- Ga6MgSb2 (P-62m): ML-r2SCAN+rVV10 density of states at the Fermi energy including spin-orbit interaction 0.33 per eV per atom
- RuLa6Ge2 (P4mm): ML-r2SCAN+rVV10 density of states at the Fermi energy including spin-orbit interaction 0.8 per eV per atom